Q: What does ML-r2SCAN give for a neutral O vacancy (V_O) in K8HfN7O24 (R3m) (O-rich chemical potentials)?
A: The defect formation energy is -0.24 eV.

Task: estimate the ML-r2SCAN+rVV10 result for the C16H14N6O(010) surface (P-1).
Answer: surface energy 0.13 J/m²